Machine-learning estimates, not calculations

compound	functional	W_sep [J/m2]
NaI(100)/Bi₂Te₃(0001) interface	ML-predicted r²SCAN+rVV10	0.19
WC(101̄0)/Pt₅Se₄(001) interface	ML-predicted r²SCAN+rVV10	1.72